Estimates for ideal, clean interfaces

P4132 Nb3Al2C (100) on a Fm-3m ZrC (100) substrate / ML-predicted r²SCAN+rVV10 / work of separation W_sep: 2.84 J/m^2
R-3m PtCoO2 (11-20) on a R-3m RbNdS2 (10-14) substrate / ML-predicted r²SCAN+rVV10 (remark: this method failed a lab check: work of separation) / work of separation W_sep: 1.24 J/m^2
R-3m SrCN2 (01-12) on an I-42d ZnGeAs2 (110) substrate / ML-predicted r²SCAN+rVV10 / work of separation W_sep: 0.83 J/m^2
Pt (001) on top of ZnF2 (110) / ML-predicted r²SCAN+rVV10 (remark: this method failed a lab check: a work of adhesion's change between two substrates) / work of separation W_sep: 0.63 J/m^2
R-3m Sr2NI (0001) on an I4/mmm Ba3In2O6 (001) substrate / ML-predicted r²SCAN+rVV10 / work of separation W_sep: 0.16 J/m^2
P63/mmc Be (10-11) on a Pnma BaCl2 (001) substrate / ML-predicted r²SCAN+rVV10 (remark: this method failed a lab check: work of separation) / work of separation W_sep: 0.44 J/m^2
Ce(111) on Ni2Si(210) (Co2Si structure) / ML-predicted r²SCAN+rVV10 (remark: this method has passed no lab check, and failed one on pairs that react) / work of separation W_sep: 3.25 J/m^2
P4/mmm MnAl(001) on Fm-3m HfN(100) / ML-predicted r²SCAN+rVV10 / work of separation W_sep: 2.72 J/m^2
P4/mmm NbIr(101) on I4/mmm Y2BiO2(101) / ML-predicted r²SCAN+rVV10 / work of separation W_sep: 1.97 J/m^2
Pm-3m VTc(110) on I-43m Pd16S7(110) / ML-predicted r²SCAN+rVV10 / work of separation W_sep: 3.95 J/m^2
Pm-3n W (111) on a R-3m Ba2NF (01-12) substrate / ML-predicted r²SCAN+rVV10 (remark: this method failed a lab check: work of separation) / work of separation W_sep: 1.35 J/m^2
P63/m Si3N4(10-10) on R-3m NaHoS2(10-14) / ML-predicted r²SCAN+rVV10 / work of separation W_sep: 1.39 J/m^2
Pm-3m FeNi3(100) on Fm-3m Na2Te(111) / ML-predicted r²SCAN+rVV10 (remark: this method failed a lab check: work of separation) / work of separation W_sep: 0.9 J/m^2
P-6m2 MoP(10-11) on P63/mmc Ru(10-11) / ML-predicted r²SCAN+rVV10 / work of separation W_sep: 4.78 J/m^2
I4/mcm Hf2Si(101) on Fm-3m PaAs(100) / ML-predicted r²SCAN+rVV10 / work of separation W_sep: 2.52 J/m^2
I4/mcm KN3(100) on Fd-3m Si(111) / ML-predicted r²SCAN+rVV10 / work of separation W_sep: 0.82 J/m^2
R-3c NdAlO3 (11-20) on a F-43m YNiSb (110) substrate / ML-predicted r²SCAN+rVV10 / work of separation W_sep: 1.43 J/m^2
Cmcm SrSn (111) on a Fm-3m CaF2 (111) substrate / ML-predicted r²SCAN+rVV10 (remark: this method failed a lab check: work of separation) / work of separation W_sep: 0.35 J/m^2
Fm-3m Rb2Se (111) on a Fm-3m Rb2S (111) substrate / ML-predicted r²SCAN+rVV10 / work of separation W_sep: 0.42 J/m^2
Fm-3m Fe3Al (100) on a P63mc CuI (10-10) substrate / ML-predicted r²SCAN+rVV10 (remark: this method failed a lab check: work of separation) / work of separation W_sep: 1.91 J/m^2
P63/mmc LiO(11-20) on R-3m CaCN2(01-12) / ML-predicted r²SCAN+rVV10 / work of separation W_sep: 1.34 J/m^2
P4/nmm PbClF(001) on P42/mnm TiO2(100) / ML-predicted r²SCAN+rVV10 / work of separation W_sep: 0.25 J/m^2
Cu3Au(111) on ScN(001) (rock salt structure) / ML-predicted r²SCAN+rVV10 (remark: this method failed its lab check) / work of separation W_sep: 1.45 J/m^2
P6/mmm ThNi2 (10-10) on a Fm-3m Au (110) substrate / ML-predicted r²SCAN+rVV10 / work of separation W_sep: 3.75 J/m^2
I4/mcm Zr2Ni(110) on P42/mnm IrO2(101) / ML-predicted r²SCAN+rVV10 / work of separation W_sep: 6.6 J/m^2
P3121 GaAsO4(01-12) on Pmc21 ScAlN2(110) [wurtzite (10-10)] / ML-predicted r²SCAN+rVV10 / work of separation W_sep: 2.08 J/m^2
Pnma Pt3Ge2 (101) on a Pm-3n Nb3Ge (100) substrate / ML-predicted r²SCAN+rVV10 / work of separation W_sep: 4.02 J/m^2
Pt (001) on top of YF3 (010) / ML-predicted r²SCAN+rVV10 (remark: this method failed a lab check: a work of adhesion's change between two substrates) / work of separation W_sep: 0.45 J/m^2
P63/mmc Nb4AlC3 (0001) on a P6/mmm LaGa2 (0001) substrate / ML-predicted r²SCAN+rVV10 / work of separation W_sep: 3.55 J/m^2
Ca (001) on top of corundum-type Al2O3 (11−20) / ML-predicted r²SCAN+rVV10 (remark: this method failed a lab check: a work of adhesion's change between two substrates) / work of separation W_sep: 1.46 J/m^2
P63/mmc Tb (10-10) on a P2/c YTaO4 (001) substrate / ML-predicted r²SCAN+rVV10 (remark: this method failed a lab check: work of separation) / work of separation W_sep: 1.62 J/m^2
C2/c BiO2 (100) on a P63mc GaN (11-20) substrate / ML-predicted r²SCAN+rVV10 / work of separation W_sep: 1.15 J/m^2